Estimates for ideal, clean interfaces

P4/nmm NdOCl(001) on Amm2 KNbO3(010) was studied in ML-predicted r2SCAN+rVV10, where its work of separation equals 0.94 J m⁻².